crystal; symmetry; method; optical anisotropy Δn
Li2SnSe2S; Cmc2_1, no. 36; ML-r2SCAN and r2SCAN+rVV10; 0.120